Surrogate-model predictions for known or invented materials:

rhombohedral B13C2(01-12)/cubic C(110) Schottky contact / ML-r2SCAN+rVV10 with HSE06 band edges (remark: this method failed a lab check) / Φ_Bn: 4.43 eV
La12FeNi3Au4 (No. 2) / ML-PBEsol / bulk resistivity at room temperature: 211 μΩ-cm